Compound	Space group	Functional	Volume-normalized absorption cross section of a small nanosphere in water (700–1350 nm) [μm²/μm³]
tetragonal Sr₂Ca₂LaZn₁₁	I4̄m2, #119	ML-r²SCAN	4.11